However they are worded, all statements below give machine-learned estimates of the named method's results, not calculations or measurements. Some random noise has been added.

Based on ML-predicted r2SCAN, the relaxed work of separation for Hf(0001) on baddeleyite-type HfO2(111) with 8.9e14 Cl atoms per square centimetre where the two meet (remark: not checked against measurements) is estimated at 0.05 J/m².
The ML-predicted HSE06 value of the binding energy (drop in energy from two distant neutral defects to one neutral pair) for SiGe with Hf at a site normally held by Si sitting right next to In substituting for Ge is 0.3 eV.
Entry for a pair of adjacent defects in germanium comprising a single Zn atom replacing Ge and an extra Hf atom between lattice sites: ML-predicted HSE06 binding energy (neutral pair relative to its separate neutral parts, positive if bound) = about 2.0 eV.
ML-predicted HSE06 puts the pair binding energy (energy of the isolated neutral defects minus that of the neutral pair) for one Co atom in an interstitial position with an extra Au atom between lattice sites as its nearest neighbour in bulk 2H-MoS2 at 0.97 eV.
Based on ML-predicted r2SCAN, the bulk-to-interface segregation energy for the BaSi6/Si(001) interface with one Ag atom in an interstitial position (remark: an idealized interface) is estimated at about -2.6 eV.
The short answer is that the ML-predicted r2SCAN relaxed interfacial work of separation for the Al3Sc(111)/rutile-type IrO2(110) stack with a sheet density of 6.7e14 Zr atoms per cm² between the layers (remark: not checked against measurements) is 1.5 J/m2.
For Mg on the Ge sublattice and the Fe interstitial in adjacent positions in the germanium lattice, the binding energy (drop in energy from two distant neutral defects to one neutral pair) expected from ML-predicted HSE06 is about 1.56 eV.
Note that the ML-predicted r2SCAN+rVV10 relaxed separation work (lower of the values for leaving the impurity on the film or on the substrate) for Rh(001) deposited over 12.2 S atoms per square nanometre on O-ended delafossite-type PdCoO2(0001) (remark: this method has passed no lab check, and failed one on pairs that react) is 0.66 J/m².
Evaluating the interface segregation energy for Ga on a host lattice site at the interface between WSi2 (MoSi2 type) and Ge(110) (remark: an idealized interface) with ML-predicted r2SCAN gives about -0.3 eV.
Method: ML-predicted HSE06; property: defect binding energy (pair and separate parts all uncharged, positive means bound); structure: the Li adatom as a nearest neighbour of a single P atom replacing Se in monolayer MoSe2; value: 2.1 eV.
The short answer is that the ML-predicted HSE06 incremental binding energy (separate cluster and interstitial minus the combined complex, all neutral) for the complex formed when vanadium at an interstitial site joins a vacancy with four Te on neighbouring lattice sites in Si (Fd-3m) is about 0.7 eV.
Density functional theory with ML-predicted r2SCAN puts the segregation energy (negative when the best interface site is more stable than a site inside the semiconductor) for Te substituting for Si at the amorphous HfO1.22N0.52/SiGe(001) interface (remark: an idealized interface; a learned potential made the glass) at -1.3 eV.
For reference, the ML-predicted r2SCAN segregation energy (energy change on moving the dopant from inside the semiconductor to its most stable interface site) for Te occupying one Si site at the junction of HfMo2 and Si(110) (remark: an idealized interface) is -2.01 eV.
If ML-predicted r2SCAN+rVV10 is used for the Rh(001)/LaPO4(010) (monazite structure) interface with S at a coverage of 0.58 ML (remark: this method failed a lab check: a work of adhesion's change between two substrates), the resulting work of separation (relaxed, with the impurity staying on whichever surface gives the lower energy) is 0.44 J/m².
For WO2(111) (tugarinovite structure) coated with Ag(001), with N at an areal density of 10.9 nm^-2 at the boundary (remark: not checked against measurements), we find the ML-predicted r2SCAN relaxed adhesion energy (work per area to split the interface, minimized over which surface keeps the impurity) to be about 0.7 J/m².
The ML-predicted HSE06 data give the pair binding energy (neutral charge states, negative if unbound) for S on the N sublattice directly beside one Br atom in place of a host N atom in BN (P63/mmc) as 3.0 eV.
